formula & symmetry & system & theory & remark & result \\
\hline
BaZnTe2O7 & No. 40 & - & ML-r2SCAN & - & ε(0) 14 \\
Co$_{3}$Au electrode on amorphous HfO$_{2}$ & - & - & ML-r2SCAN & a learned potential made the glass & W$_{sep}$ (unrelaxed) 1.1 J m-2 \\
SrSc2SiO6 & C2/c & (131) surface, from the bulk band edges & ML-r2SCAN & - & valence band maximum below the vacuum level 6.7 eV \\
ZnIn$_{6}$Ge$_{2}$ & P-62m & - & ML-r2SCAN & - & formation energy per atom 0.1 eV atom⁻¹ \\
MgHfN$_{2}$ & I4$_{1}$/amd & Al incorporated on the Mg sublattice, at the defect's most favorable μ limit & ML-r2SCAN with HSE06 band edges & further charges may be stable & ΔH$_{f}$ (E$_{F}$ = E$_{VBM}$ + E$_{g}$/2) 0.1 eV \\
C$_{2}$H$_{6}$TeI$_{2}$ & C2/c & 300 K & ML-r2SCAN+rVV10 & - & isotopically pure lattice thermal conductivity 0.9 W/m-K \\
Fm-3m NaCl(110) on Pm-3m SrTiO3(100) & - & - & ML-r2SCAN+rVV10 & this method failed a lab check & work of separation 0.7 J m-2 \\
GaAsSb (Sb fraction 0.5)/In$_{0.5625}$Al$_{0.4375}$As$_{0.6875}$Sb$_{0.3125}$ heterojunction on a (001) In$_{0.25}$Al$_{0.75}$As substrate & - & - & ML-HSE06 with spin–orbit coupling & this method failed a lab check & barrier height for electrons going from GaAs$_{0.5}$Sb$_{0.5}$ to In$_{0.5625}$Al$_{0.4375}$As$_{0.6875}$Sb$_{0.3125}$ 0.0 eV \\
73Al$_{2}$O$_{3}$–19La$_{2}$O$_{3}$–8P$_{2}$O$_{5}$ glass (mol%) & - & - & ML-r2SCAN+rVV10 & a learned potential made the glass & energy of formation ΔE$_{f}$ -3.3 eV atom⁻¹ \\
TaCr$_{2}$ on top of GaN (10-10) & - & - & ML-r2SCAN & - & interfacial energy 1.6 J m-2 \\
NaBaP$_{3}$ & C2/m & - & ML-r2SCAN+rVV10 & - & m$_{e}$* 0.7 m₀ \\
Lu$_{2}$HSe & P4/nmm & - & ML-r2SCAN & - & shear modulus 44 GPa \\
interface between Au (001) and KCl (110) & - & - & ML-r2SCAN+rVV10 & this method failed a lab check & work of separation 0.4 J m-2 \\
Mo$_{3}$Te$_{3}$Ir & R-3 & - & ML-r2SCAN & - & bulk modulus 61 GPa \\
La$_{4}$Hf$_{3}$O$_{12}$ & R-3 & neutral missing O atom, in the oxygen-rich limit & ML-r2SCAN & - & defect formation energy 6.7 eV \\
47.1Al$_{2}$O$_{3}$–33.8GeO$_{2}$–19.1SiO$_{2}$ glass (mol%) & - & - & ML-r2SCAN+rVV10 & a learned potential made the glass & Young's modulus 121 GPa \\